ML-r²SCAN+rVV10 gives HgGaSBr (C2/c, monoclinic) a bulk modulus of 19.4 GPa.

ML-r²SCAN+rVV10 gives a-(ZrO2)0.646(Ta2O5)0.266(SiO2)0.089 (remark: a learned potential made the glass) a formation energy of -3.32 eV/atom.